Estimates from a network trained on simulations for materials that may not exist (not calculations)

Q: What does ML-r2SCAN+U shifted to the HSE06 gap give for Li2GeTi3O8 (Pm, No. 6)?
A: The absorption threshold for vertical transitions at α = 1 μm⁻¹ is 3.24 eV.

Q: What does ML-r2SCAN+rVV10 shifted to the HSE06 gap give for ZnC2Se2O6F6 (R-3)?
A: The absorption threshold for vertical transitions at α = 1 μm⁻¹ is 6.30 eV.

Task: estimate the ML-r2SCAN+rVV10 shifted to the HSE06 gap result for C10H9Cl2Br3O5 (P-1, No. 2).
Answer: absorption threshold for vertical transitions at α = 1 μm⁻¹ 4.36 eV

Q: What does ML-r2SCAN+rVV10 shifted to the HSE06 gap give for RbCaVS4 (P21/m, No. 11)?
A: The absorption threshold for vertical transitions at α = 1 μm⁻¹ is 2.56 eV.

Task: estimate the ML-r2SCAN shifted to the HSE06 gap result for K2Pt(CN)4I2 (P21/c, No. 14).
Answer: absorption threshold for vertical transitions at α = 1 μm⁻¹ 2.61 eV

Task: estimate the ML-r2SCAN shifted to the HSE06 gap result for ErCu(TeO3)2F (P-1, No. 2).
Answer: absorption threshold for vertical transitions at α = 1 μm⁻¹ 4.10 eV

Task: estimate the ML-r2SCAN shifted to the HSE06 gap result for KPb(CO3)F (P-6m2, No. 187).
Answer: absorption threshold for vertical transitions at α = 1 μm⁻¹ 5.09 eV

Task: estimate the ML-r2SCAN+rVV10 shifted to the HSE06 gap result for B20H18Ta (P21/c, No. 14).
Answer: absorption threshold for vertical transitions at α = 1 μm⁻¹ 1.57 eV